Surrogate-model predictions

[surrogate r²SCAN+rVV10] AuZn(111) (Pm-3m) grown on Pd20Te7(11-20) (R-3): work per unit area to separate the interface into two free surfaces = 2.46 J/m2
[surrogate r²SCAN+rVV10] cuprous oxide (110) (Pn-3m) grown on boron subphosphide (10-11) (R-3m): work per unit area to separate the interface into two free surfaces = 1.85 J/m2
[surrogate r²SCAN+rVV10] Sr2GeSe4(100) (Ama2) grown on barium fluoride (110) (Fm-3m): work per unit area to separate the interface into two free surfaces = 0.65 J/m2
[surrogate r²SCAN+rVV10] cesium lead chloride (100) (Pm-3m) grown on nickel oxide (100) (Fm-3m): work per unit area to separate the interface into two free surfaces = 0.61 J/m2
[surrogate r²SCAN+rVV10] BaAg5(0001) (P6/mmm) grown on Mo3Ga(110) (Pm-3n): work per unit area to separate the interface into two free surfaces = 2.61 J/m2
[surrogate r²SCAN+rVV10] strontium sulfide (100) (Fm-3m) grown on potassium fluoride (100) (Fm-3m): work per unit area to separate the interface into two free surfaces = 0.3 J/m2
[surrogate r²SCAN+rVV10] yttrium hexaboride (110) (Pm-3m) grown on zirconium disulfide (0001) (P-3m1) (remark: this method failed a lab check: work of separation): work per unit area to separate the interface into two free surfaces = 1.11 J/m2
[surrogate r²SCAN+rVV10] bismuth niobate (110) (Pnna) grown on rubidium oxide (110) (Fm-3m): work per unit area to separate the interface into two free surfaces = 1.49 J/m2
[surrogate r²SCAN+rVV10] PrMg(110) (Pm-3m) grown on sodium(110) (Im-3m): work per unit area to separate the interface into two free surfaces = 0.77 J/m2
[surrogate r²SCAN+rVV10] HgIn(01-12) (R-3m) grown on barium peroxide (001) (I4/mmm) (remark: this method failed a lab check: work of separation): work per unit area to separate the interface into two free surfaces = 0.58 J/m2
[surrogate r²SCAN+rVV10] antimony(01-15) (R-3m) grown on boron nitride (0001) (P63/mmc) (remark: this method failed a lab check: work of separation): work per unit area to separate the interface into two free surfaces = 0.24 J/m2
[surrogate r²SCAN+rVV10] Pm-3m LaSn3(110) on P212121 ZnO2H2(001) (remark: this method failed a lab check: work of separation): work per unit area to separate the interface into two free surfaces = 1.18 J/m2
[surrogate r²SCAN+rVV10] ZrMo2(100) (Fd-3m) grown on scandium dodecaboride (100) (Fm-3m): work per unit area to separate the interface into two free surfaces = 5.85 J/m2
[surrogate r²SCAN+rVV10] C2/c SrAl4O7(100) on Fm-3m CrN(100): work per unit area to separate the interface into two free surfaces = 1.5 J/m2
[surrogate r²SCAN+rVV10] Pm-3m ScRh3(100) on I41/a BaWO4(001) (remark: this method failed a lab check: work of separation): work per unit area to separate the interface into two free surfaces = 1.45 J/m2
[surrogate r²SCAN+rVV10] tantalum arsenide (001) (I41md) grown on Co2MnSi(111) (Fm-3m): work per unit area to separate the interface into two free surfaces = 4.93 J/m2
[surrogate r²SCAN+rVV10] Cmcm TaB(010) on R-3m Ca2PI(0001) (remark: this method failed a lab check: work of separation): work per unit area to separate the interface into two free surfaces = 0.69 J/m2
[surrogate r²SCAN+rVV10] molybdenum monocarbide (10-10) (P-6m2) grown on RbLaO2(0001) (R-3m) (remark: this method failed a lab check: work of separation): work per unit area to separate the interface into two free surfaces = 0.61 J/m2
[surrogate r²SCAN+rVV10] titanium(10-10) (P63/mmc) grown on YCu5(10-10) (P6/mmm): work per unit area to separate the interface into two free surfaces = 3.51 J/m2
[surrogate r²SCAN+rVV10] calcium(001)/rock salt-structured scandium nitride (001) interface (remark: this method failed its lab check): reversible work per unit area to separate the interface into two free surfaces = 0.98 J/m2
[surrogate r²SCAN+rVV10] copper(001)/titanium disilicide (111) (C54 type) interface (remark: this method has passed no lab check, and failed one on pairs that react): reversible work per unit area to separate the interface into two free surfaces = 2.93 J/m2
[surrogate r²SCAN+rVV10] IrGe4(10-11) (P3121) grown on cuprous chromite (11-20) (R-3m) (remark: this method failed a lab check: work of separation): work per unit area to separate the interface into two free surfaces = 1.41 J/m2
[surrogate r²SCAN+rVV10] Mg2NF(001) (I41/amd) grown on copper(I) iodide (110) (F-43m): work per unit area to separate the interface into two free surfaces = 0.47 J/m2
[surrogate r²SCAN+rVV10] SrSn(010) (Cmcm) grown on PdHg(110) (P4/mmm): work per unit area to separate the interface into two free surfaces = 1.26 J/m2
[surrogate r²SCAN+rVV10] ScNi2(100) (Fd-3m) grown on tantalum disilicide (10-10) (P6422): work per unit area to separate the interface into two free surfaces = 4.73 J/m2
[surrogate r²SCAN+rVV10] titanium disilicide (111) (Fddd) grown on calcium telluride (100) (Fm-3m) (remark: this method failed a lab check: work of separation): work per unit area to separate the interface into two free surfaces = 0.49 J/m2
[surrogate r²SCAN+rVV10] nickel disilicide (111) (Fm-3m) grown on potassium hydride (100) (Fm-3m) (remark: this method failed a lab check: work of separation): work per unit area to separate the interface into two free surfaces = 0.49 J/m2
[surrogate r²SCAN+rVV10] zinc telluride (100) (F-43m) grown on lanthanum aluminate (01-12) (R-3c): work per unit area to separate the interface into two free surfaces = 0.85 J/m2
[surrogate r²SCAN+rVV10] P63/mmc Ta4AlC3(0001) on P-3m1 MgO2H2(0001) (remark: this method failed a lab check: work of separation): work per unit area to separate the interface into two free surfaces = 0.63 J/m2
[surrogate r²SCAN+rVV10] platinum(110) (Fm-3m) grown on strontium molybdate (001) (I41/a) (remark: this method failed a lab check: work of separation): work per unit area to separate the interface into two free surfaces = 1.01 J/m2
[surrogate r²SCAN+rVV10] Pt2Ge(10-11) (P-62m) grown on divanadium carbide (111) (Pbcn): work per unit area to separate the interface into two free surfaces = 4.38 J/m2
[surrogate r²SCAN+rVV10] Fm-3m ScB12(110) on P-43m Cu3VS4(110) (remark: this method failed a lab check: work of separation): work per unit area to separate the interface into two free surfaces = 1.77 J/m2